A fitted model's guesses for known or invented materials (not simulated directly)

Calculations on the Pa (110)/BaCl2 (100) interface with ML-r²SCAN+rVV10 (remark: this method failed a lab check) yield a work of separation of 0.61 J m-2.